Calculated results with some random noise added

We ran approximate HSE on Mg on Ga's site next to interstitial H in β-Ga2O3 [C2/m] and found that its binding energy (energy cost of separating the pair) for neutral pair from neutral constituents is 4.21 eV. We ran approximate HSE on the S–Y complex (SO–YHf) in monoclinic HfO₂ [P2₁/c, no. 14] (remark: a level of S_O–Y_Hf may be missing) and found that its binding energy (energy cost of separating the pair) for (S_O-Y_Hf)′ from S_O× + Y_Hf′ is 0.33 eV. We ran approximate HSE on the Sc–Ti complex (ScSi–TiSi) in 4H-SiC and found that its binding energy (energy cost of separating the pair) for E_F at midgap is 0.25 eV. When the S–Se complex (SSi–SeSi) in Si-I is calculated with approximate HSE, the binding energy (energy cost of separating the pair) for (S_Si-Se_Si)× from S_Si× + Se_Si× is 2.44 eV.